Surrogate-model predictions

1. CaCl2(100) [Pnnm] on top of RbSmS2(11-20) [R-3m]: ML-r²SCAN+rVV10 ideal work of separation 0.5 J/m2
2. Pm-3m TaIr3(100) on P4/nmm LaCuOSe(101): ML-r²SCAN+rVV10 (remark: this method failed a lab check: work of separation) ideal work of separation 2.5 J/m2
3. RbSmSe2(10-14) [R-3m] on top of Ge(100) [Fd-3m]: ML-r²SCAN+rVV10 ideal work of separation 0.7 J/m2
4. YNi2(100) [Fd-3m] on top of HfSiS(001) [P4/nmm]: ML-r²SCAN+rVV10 ideal work of separation 2 J/m2
5. Ibam Na3AgO2(011) on I41/a CaMoO4(101): ML-r²SCAN+rVV10 ideal work of separation 0.9 J/m2
6. NiGe(001) [Pnma] on top of YGe3(021) [Cmcm]: ML-r²SCAN+rVV10 ideal work of separation 1.8 J/m2
7. Pnnm InS(100) on P-62m SrP(10-10): ML-r²SCAN+rVV10 ideal work of separation 1.2 J/m2
8. ThIr5(10-10) [P6/mmm] on top of PrH2(111) [Fm-3m]: ML-r²SCAN+rVV10 ideal work of separation 3.4 J/m2